Predictions of a model fitted to DFT for real and hypothetical materials:

When Li2MnTiO4 [Imm2] is calculated with ML-r²SCAN+U and HSE06, the high-frequency relative permittivity is 4.4.